Properties predicted by machine learning for known or invented materials (not first-principles results).

Task: estimate the ML-HSE06+SOC result for MgTe/Si0.125Ge0.875 on ZnSe(001) (remark: this method failed a lab check).
Answer: conduction-band offset (second layer minus the first layer) -0.3 eV

Task: estimate the ML-HSE result for Te(i) in Bi2STe2 in P63mc, #186 (remark: further charges may be stable).
Answer: charge-state transition level (0/-1) referenced to the VBM 0.9 eV

Q: What does ML-r²SCAN give for the Ni host with Be solute at T = 900 K?
A: The ΔG_seg (bulk → GB) is -0.4 eV.

Task: estimate the ML-r2SCAN+rVV10 result for the Nb2S bilayer (remark: this method failed a lab check).
Answer: reversible work of separation per unit interface area 0.55 J m-2

Q: What does ML-r²SCAN give for amorphous Si24.9Sc11.7O55.1N8.2 (remark: a learned potential made the glass)?
A: The energy of formation per atom is -2.9 eV per atom.

Q: What does ML-r2SCAN+rVV10 give for a film of Y(0001) on V2C(110) (remark: this method failed a lab check)?
A: The interfacial cleavage energy is 3.3 J m-2.

Task: estimate the ML-r2SCAN+rVV10 with HSE06 band edges result for Te(i) in Bi6Mg2MnTe6 in C2, #5 (remark: further charges may be stable).
Answer: charge-state transition level (+1/0) referenced to the VBM 0.3 eV

Task: estimate the ML-r²SCAN result for a ZrGa2/Ge(111) stack.
Answer: interfacial energy 0.7 J m-2

Task: estimate the ML-r2SCANh result for Y2Be2SiO7 in P-421m (remark: without LO-TO splitting).
Answer: highest Γ-point phonon frequency 1048 cm⁻¹

Q: What does ML-r²SCAN give for a film of CoMn on SiO2 (remark: a learned potential made the glass)?
A: The work per unit area to separate the interface without relaxation is 1.1 J m-2.

Task: estimate the ML-r²SCAN result for NaO4Pt3 in Pm-3n, #223.
Answer: enthalpy of formation -0.8 eV per atom

Task: estimate the ML-r²SCAN result for AuP2Pd8 in C2/m, #12.
Answer: ħω_p 4.0 eV

Q: What does an ML model of the study of adsorption in HSE06 (starting from r2SCAN's structures) give for an Au2Cu4La3(11-1) slab in C2/m, #12?
A: The HSE06 adsorption energy of COOH is -1.8 eV.

Q: What does ML-r2SCAN+rVV10 give for the (010) surface of YSc3 in Cmcm?
A: The workfunction is 3.3 eV.

Q: What does ML-r2SCAN on a learned potential's paths give for interstitial Pt diffusion in CaPt5 in P6/mmm, #191 (path: the easiest)?
A: The Em is 1.4 eV.

Q: What does ML-r2SCAN+rVV10 with HSE06 band edges give for Bi on Mg's site in AgMg2BiSe4 in Cm (in the growth that favours it most) (remark: further charges may be stable)?
A: The ΔHf (EF = E_VBM + Eg/2) is 0.6 eV.

Task: estimate the ML-r²SCAN result for (Li,Ge)Ox-inserted amorphous SiO2/HfO2 (inserted cations: 75% Li, 25% Ge) (remark: a learned potential made the glass; this method failed a lab check; the HfO2 is largely crystalline).
Answer: ΔVth -0.71 V

Q: What does ML-r²SCAN give for HfLaN4Y2 in P2/m, #10?
A: The shear modulus of elasticity is 125 GPa.

Q: What does ML-r2SCAN+rVV10 give for Ba3CsLi3Pt3 in P4/nmm, #129?
A: The enthalpy of formation is -0.5 eV per atom.

Task: estimate the ML-r²SCAN result for amorphous Fe54B14Co17Ti15 (remark: a learned potential made the glass).
Answer: density 7.1 g/cc

Q: What does ML-r2SCAN with HSE06 band edges give for interstitial H in Y2AlCu3N4 in P1 (in the growth that favours it most) (remark: further charges may be stable)?
A: The ΔHf (EF = E_VBM + Eg/2) is 1.0 eV.

Q: What does ML-r2SCAN+rVV10 with HSE06 band edges give for a film of Nb(110) on BeO(10−10)?
A: The n-type Schottky barrier is 4.8 eV.

Q: What does ML-r2SCAN+U+rVV10 give for CrCu2O4Sc in P-3m1, #164?
A: The enthalpy of formation is -2.2 eV per atom.

Task: estimate the ML-r²SCAN result for SeGa14Ru in Amm2.
Answer: ħω_p 4.4 eV